Output of a DFT surrogate

According to ML-HSE06, Am1 K1 Se2 (R$\bar{3}$m) has a predicted VBM–CBM gap of 0.9 eV.
According to ML-r²SCAN+rVV10, the (201) facet of Al1 Sb1 Te1 Zn1 (P222$_{1}$) has a surface energy σ of 0.6 J/m2.
At the ML-r²SCAN level, Au4 Ga1 In1 P3 S24 Sb3 (P$\bar{4}$2m) shows an electronic dielectric permittivity ε$_{el}$ (r2SCAN meta-GGA) of 5.7.
According to ML-r²SCAN+U, the (001) facet of Hf1 O6 S2 (C2/m) (from the bulk band edges) has an E$_{vac}$ − E$_{VBM}$ of 7.1 eV.